These calculated values have been blurred a little, so none is exact.

As for a-Y0.8Zr0.2O1.6 on top of gallium nitride (remark: a learned potential made the glass), the hole barrier with approximate r²SCAN with hybrid band edges comes out at about 0.9 eV.
For PdIn on top of zinc sulfide (001) (remark: this method failed a lab check: a barrier's change between two contacts on one III–V crystal; this method failed a lab check: a barrier's change between two nitrides or other such compounds on Si or Ge), we find the approximate r²SCAN with HSE06 band edges electron barrier to be 1.4 eV.
Approximate DFT-HSE06 energy relative to the main interface site (in place of Ge, in the interior of Si0.5Ge0.5) for Bi incorporated on Ge or Si sites at the boundary between the Si0.5Ge0.5 layer and the underlying Si(001) (1.69 × 10¹⁴ atoms per square centimeter) (remark: the alloy is an ordered stand-in): about 0.06 eV.
System: monolayer Mo0.5W0.5Te2 stacked on monolayer PtSeTe (remark: this method failed a lab check: barrier for holes); functional: approximate r²SCAN+rVV10 with HSE06 band edges; hole barrier from the lower sheet into the upper: 0.16 eV.
When P-4m2 InGaP2(112) [zincblende (110)] on Pn-3m SiC2N4(110) is treated with approximate r²SCAN+rVV10 with HSE06 band edges, the valence offset (film less substrate) is about 1.21 eV.
The top of the highest hop in which the guest moves that approximate DFT-r2SCAN assigns to B migration by the vacancy mechanism in C (Fd-3m, diamond-cubic, on C's site, paired with a vacancy of C, charge -2, unpaired electrons: 1) is 0.89 eV.
According to approximate DFT-r2SCAN, the solute-vacancy binding energy (positive if they attract) for diffusion of molybdenum-site zinc via molybdenum vacancies in bcc molybdenum (Im-3m) equals 0.15 eV.
